# Learned estimates of DFT results for real and hypothetical materials (not simulated directly)

Formula, Symmetry, System, Theory, Remark, Result
ordered Ba0.5Ca0.5Sn2, "F-43m, no. 216", -, ML-PBEsol + spin-orbit coupling, -, ρ(300 K) 57 uOhm cm
Al3Ti deposited on a-HfSiO4, -, -, ML-DFT-r2SCAN, a learned potential made the glass, unrelaxed work of separation 1.17 J m-2
Hf4CoAg, P4/mmm, -, ML-DFT-r2SCAN, -, B_0 126 GPa
calcium zinc ruthenium oxide (Ca3ZnRu2O9), "P6_3/mmc, no. 194", (10-10) facet, ML-DFT-r2SCAN, -, E_ads of CO (r2SCAN) -0.81 eV
LiClS4·H2S, C2/c, -, ML-DFT-r2SCAN, -, m_e* 1.42 mₑ
Sm6GaPb2C2N, "R3m, no. 160", -, ML-DFT-r2SCAN, -, ρ(300 K) 79 uOhm cm
Hf-Cu compound HfCu3, "Pm-3m, no. 221", "Cu_Hf–Hf_Cu double antisite, charge: 0", ML-DFT-r2SCAN, -, antisite pair formation energy (nearby sites) 1.18 eV
Sc2NS, "R-3m, no. 166", -, ML-DFT-r2SCAN, -, ρ(300 K) 23.2 uOhm cm
NiSi2 (111)/single-layer TiS3 junction, -, -, ML-r2SCAN+rVV10 with HSE06 band edges, this method failed a lab check, E_c − E_F at the interface 0.21 eV
lanthanum manganese germanide (La2MnGe3), "Fmmm, no. 69", -, ML-DFT-r2SCAN, -, unscreened plasma frequency 2.11 eV
yttrium rhodium phosphide (YRh5P2), "Immm, no. 71", -, ML-DFT-r2SCAN, -, unscreened plasma frequency 3.71 eV
"SrSnxTi1−xO3 (x = 0.25)/CaHfxTi1−xO3 (x = 0.5) heterojunction, pseudomorphic on CaZr0.5Ge0.5O3(001)", -, -, an ML model of a dielectric-dependent hybrid + spin-orbit coupling, this method failed a lab check, conduction band offset of CaHf0.5Ti0.5O3 with respect to SrSn0.25Ti0.75O3 0.90 eV
Co4Ni5B2Pd11, P-6, (21-31) surface, ML-DFT-r2SCAN, -, work function φ 4.77 eV
cadmium beryllium sulfide (CdBe2S3), "Cmc2_1, no. 36", (1 0 0) facet, ML-r2SCAN+rVV10, -, ionization energy 6.80 eV
"amorphous Co–Fe–B (43 at.% Co, 37 at.% Fe and 20 at.% B)", -, -, ML-DFT-r2SCAN, a learned potential made the glass; the modulus is about 15% above a fully relaxed glass's, modulus of elasticity 180 GPa
"amorphous Ge–Si–Se (47 at.% Ge, 4 at.% Si and 49 at.% Se)", -, -, ML-DFT-r2SCAN, a learned potential made the glass, static relative permittivity 19.3
RbLaSiS4, "C2/m, no. 12", -, ML-r2SCAN+rVV10, without LO-TO splitting, highest optical phonon frequency at Γ 578 cm^-1
"amorphous Hf-La-Y-O-N (cation ratio Hf:La:Y = 84:11:5, N/(N+O) = 0.43)", -, -, ML-DFT-r2SCAN, a learned potential made the glass, static relative permittivity 24.2
AsReO5, "P2_12_12_1, no. 19", at T = 300 K, ML-DFT-r2SCAN, -, phonon thermal conductivity of the isotopically pure crystal 1.35 W m⁻¹ K⁻¹
Td-MoTe2/single-layer WS2 junction, -, -, ML-r2SCAN+rVV10 with HSE06 band edges, this method failed a lab check, E_c − E_F at the interface 0.95 eV
crystalline Zr3Tl on amorphous ZrO2 with 2 O/nm² between them, -, -, ML-DFT-r2SCAN, a learned potential made the glass; this method failed a lab check, metal gate effective work function 3.55 eV
Si18SnPbO40, "I-4, no. 82", -, ML-DFT-r2SCAN, without LO-TO splitting, highest optical phonon frequency at Γ 1262 cm^-1
Mg on N-terminated diamond(001), -, -, ML-r2SCAN with HSE06 band edges, this method failed a lab check, E_c − E_F at the interface 3.43 eV
"amorphous B0.294C0.706:H (15 at.% H, density 2.364 g/cm³)", -, -, ML-r2SCAN+rVV10, a learned potential made the glass, formation energy per atom (E_form) 0.37 eV/atom
Nb-Ni-Pt compound NbNi2Pt6, "C2/m, no. 12", -, ML-DFT-r2SCAN, -, unscreened plasma frequency 3.37 eV
Ir (111)/single-layer MoSSe (Se side down) junction, -, -, ML-r2SCAN+rVV10 with HSE06 band edges, this method failed a lab check, E_c − E_F at the interface 1.02 eV
crystalline Hf3AlN4 deposited on a-Al2O3, -, -, ML-DFT-r2SCAN, a learned potential made the glass; this method failed a lab check, metal gate effective work function 4.51 eV
rhombohedral CdCl2 (0001) covered by cubic BaZrO3 (110), -, -, ML-r2SCAN+rVV10, this method failed a lab check, ideal work of separation 0.29 J m-2
"β-(AlxGa1−x)2O3 (x = 0.375)/β-(AlxIn1−x)2O3 (x = 0.75) heterojunction, pseudomorphic on β-Ga2O3(001)", -, -, an ML model of a dielectric-dependent hybrid + spin-orbit coupling, this method failed a lab check, conduction band offset of β-Al1.5In0.5O3 with respect to β-Al0.75Ga1.25O3 0.18 eV
ordered Ca0.75Sr0.25O, "Cmmm, no. 65", "strontium self-interstitial (Sr_{i}), in the growth limit that most favours this defect", ML-r2SCAN with HSE06 band edges, further charges may be stable, formation energy with the Fermi level at midgap 4.12 eV
Sr-Au-Al compound SrAu8Al4, "I4/mmm, no. 139", "interstitial aluminum (Al_{i}) diffusion, path: the easiest", ML-r2SCAN on a learned potential's paths, -, migration energy barrier 0.54 eV
Cu(O2)(SeO3), P212121, -, ML-DFT-r2SCAN, without LO-TO splitting, highest optical phonon frequency at Γ 1207 cm^-1